Estimates from a network trained on simulations for possibly hypothetical materials:

When a-SnO2-ZnO-MgO (molar ratio 55:37:8) is calculated with ML-r2SCAN+rVV10 (remark: a learned potential made the glass), the material density is 6.14 g/cc.
We ran ML-r2SCAN+rVV10 on a-Se36As35Ge29 (remark: a learned potential made the glass) and found that its material density is 4.64 g/cc.
We ran ML-r2SCAN+rVV10 on a-Se78Ag13Sb9 (remark: a learned potential made the glass) and found that its material density is 5.23 g/cc.
When amorphous Ge22Sb15Te38S25 is calculated with ML-r2SCAN+rVV10 (remark: a learned potential made the glass), the material density is 4.80 g/cc.